These calculated values have been blurred a little, so none is exact

At the approximate HSE06 level, Si on Hf's site next to Y on Hf's site in monoclinic HfO2 in P21/c (remark: the host may rearrange around Y_Hf(+1)) shows a binding energy associated with Si_Hf(+1) + Y_Hf(+1) → Si_Hf–Y_Hf(+2) of 0.4 eV.

According to approximate HSE06, the +2 state of interstitially diffusing Ti in rhombohedral LaAlO3 (remark: At the highest saddle the closed shell isn't the lowest electronic state; If the spin changes on the way, to 2 unpaired electrons, the barrier in r2SCAN could be as low as 0.64 eV; If the spin changes on the way, to 2 unpaired electrons, the barrier in HSE06 could be as low as 0.59 eV) has a hopping barrier for long-range diffusion (along [1 2 -1]) of 1.88 eV.

According to approximate HSE06, a complex of an empty C lattice site and one B atom in place of a host Si atom at nearest-neighbour separation in 3C-SiC has a binding energy (positive if they attract) (Fermi level at the conduction band's bottom) of 1.41 eV.

According to approximate r2SCAN, migration of interstitial Sb in WSe2 in P63/mmc (bulk 2H, charge 0, unpaired electrons: 1) (remark: r2SCAN's barrier changed by -0.13 eV from the smaller supercell to the larger, so it may not be converged in the cell's size) has a diffusion barrier (within the (0 0 1) plane) of 0.62 eV.

At the approximate HSE06 level, an O atom at an interstitial site beside P replacing a Si atom in beta-Si3N4 in P63/m (remark: the host may rearrange around O_i(-2)) shows a binding energy (positive if they attract) (P_Si(+1) + O_i(-2) → P_Si–O_i(-1)) of 1.93 eV.

At the approximate HSE06 level, Hf on the Al site next to a Mg_Al substitution in α-Al2O3 shows a location of ε(-1/-2) above the valence band edge of 7.53 eV.

According to approximate HSE06, the Zn_Al-V_N pair in wurtzite AlN in P63mc has a binding energy (positive if they attract) (between neutral defects) of 5.08 eV.

At the approximate HSE06 level, sulfur substituting for arsenic paired with tin substituting for gallium in ZB GaAs shows a binding energy (positive if they attract) (S_As(+1) + Sn_Ga(+1) + 2 e⁻ → S_As–Sn_Ga(0)) of 0.51 eV.

According to approximate r2SCAN, Ti migration by the interstitial mechanism in Y2O3 in Ia-3 (bixbyite, charge +2, unpaired electrons: 2) has a rate-limiting migration barrier (in all three dimensions) of 1.86 eV.

According to approximate HSE06, the C_O substitutional defect as a nearest neighbour of the Ga_Zr substitutional defect in monoclinic ZrO2 in P21/c has an energy lowering upon pairing, C_O(-2) + Ga_Zr(-1) → C_O–Ga_Zr(-3) of 0.02 eV.

At the approximate HSE06 level, the Sr_La-V_La complex in A-La2O3 shows a binding energy (positive if they attract) (Fermi level at the conduction band's bottom) of -0.29 eV.

According to approximate HSE06, a nearest-neighbor pair of germanium replacing a gallium atom and a carbon atom occupying an oxygen site in beta-Ga2O3 (remark: the host may rearrange around C_O–Ge_Ga(+7); C_O–Ge_Ga(+7) may not be converged; C_O(+5) may not be converged) has a pair binding energy (C_O(+5) + Ge_Ga(+1) + h⁺ → C_O–Ge_Ga(+7)) of -0.73 eV.

At the approximate HSE06 level, the Ag_Zn substitutional defect and substitutional S on the O site side by side in wurtzite ZnO shows a pair binding energy at total charge -1 of 0.25 eV.

According to approximate HSE06, C on Ga's site next to a vacancy of Ga in wurtzite GaN has a location of ε(+2/+1) above the valence band edge of 0.21 eV.

At the approximate HSE06 level, the first-neighbour pair formed by N at a site normally held by P and O substituting for P in cubic InP in F-43m shows a stabilization energy of the pair in N_P(0) + O_P(0) + e⁻ → N_P–O_P(-1) of 0.64 eV.

At the approximate r2SCAN level, vacancy-mediated Al diffusion in TaN in P-6m2 (WC-type, on Ta's site, paired with a vacancy of Ta) (remark: 2 of the search's elastic bands or relaxations gave no result, which could hide a lower path) shows an energy barrier for diffusion (excluding formation) (within the (0 0 1) plane) of 3.52 eV.

According to approximate HSE06, interstitial Ru atoms [0] in zinc-blende ZnS (unpaired electrons: 2) has a diffusion barrier (in all three dimensions) of 0.15 eV.

According to approximate HSE06, Mg migration by the vacancy mechanism in In2O3 in Ia-3 (bixbyite, on In's site, paired with a vacancy of In, charge -4) (remark: The guest and the vacancy have formal charges of one sign, so they may repel, and be kept together only by the definition) has an activation energy for migration (in all three dimensions) of 1.73 eV.

At the approximate HSE06 level, I on the Te site paired with a vacant Cd site in zinc-blende CdTe in F-43m shows a transition level above valence band (+1/-1) of 0.82 eV.

According to approximate HSE06, the N-on-O substitution in the first coordination shell of interstitial F in α-quartz SiO2 (remark: N_O–F_i can rearrange into a lower defect) has a thermodynamic 0/-1 level above the valence band of 4.87 eV.

At the approximate HSE06 level, the Sn_Si-Si_i complex in diamond cubic Si shows a binding energy of the pair in charge state -1 of -0.56 eV.

According to approximate HSE06, Al at a site normally held by C and Si on the C sublattice on neighbouring sites in diamond has an energy of the +1/0 transition below the conduction band bottom of 2.68 eV.

At the approximate HSE06 level, a complex of substitutional Sb on the Si site and a single Sb atom replacing Si at nearest-neighbour separation in SiGe, ordered as zinc blende (the real alloy is random) shows a binding energy (positive if they attract) (Fermi level at the conduction band's bottom) of -0.22 eV.

At the approximate HSE06 level, a complex of the Li_Zn substitutional defect and Al substituting for Ga at nearest-neighbour separation in InGaZnO4 in P2/m (an ordered alloy) shows a location of ε(+1/0) above the valence band edge of 0.51 eV.